# Machine-learning estimates for real and hypothetical materials

C8H2I3NO4Pb in P3_1 | ML-r²SCAN+rVV10 | shear modulus: 8.2 GPa
Bi3SbAs2 in Fmm2 | ML-r²SCAN+rVV10 | shear modulus: 26.0 GPa